Machine-learning estimates, not calculations

{"compound": "rhombohedral LiO3Ta", "system": "O-vacancy-assisted migration of O-site Te, charge state 0", "method": "ML-predicted r²SCAN", "migration barrier [eV]": 3.68}